Estimates, from a fitted model

Each compound, then its ML-estimated thermal conductivity [W/m·K]
IF₃: 1.14
ZrBr₃.₀₇Cl₀.₀₃: 1.58
RbAlSe₂: 1.19
Eu2Br2O: 1.30
ZrIrBi: 6.5
Ba₂.₁₁La₀.₀₀₁F₀.₈₉: 6.3
Cu2Ge: 58
YCoSb: 2.45